Neural-network predictions for materials that may not exist (not first-principles results).

HfOs/AlAs(110) metal-semiconductor junction
functional: ML-r2SCAN with HSE06 band edges
remark: this method failed a lab check
electron barrier: 0.70 eV

ZrPd<sub>3</sub>/AlP(001) metal-semiconductor junction
functional: ML-r2SCAN with HSE06 band edges
remark: this method failed a lab check
electron barrier: 0.70 eV

TiSb on 3C-SiC(110)
functional: ML-r2SCAN with HSE06 band edges
remark: this method failed a lab check
electron barrier: 0.32 eV

HfZn<sub>2</sub>/CdSe(0001) metal-semiconductor junction
functional: ML-r2SCAN with HSE06 band edges
remark: this method failed a lab check
electron barrier: -0.49 eV

ScRh<sub>3</sub>/GaN(000-1) metal-semiconductor junction
functional: ML-r2SCAN with HSE06 band edges
remark: this method failed a lab check
electron barrier: 0.17 eV

RuSb on In2AsP(001)
functional: ML-r2SCAN with HSE06 band edges
remark: this method failed a lab check
electron barrier: -0.01 eV

WGe<sub>2</sub>/In<sub>2</sub>AsP(110) metal-semiconductor junction
functional: ML-r2SCAN with HSE06 band edges
remark: this method failed a lab check
electron barrier: -0.11 eV

Zr<sub>3</sub>Au/AlGaN<sub>2</sub>(10-10) metal-semiconductor junction
functional: ML-r2SCAN with HSE06 band edges
remark: this method failed a lab check
electron barrier: 1.55 eV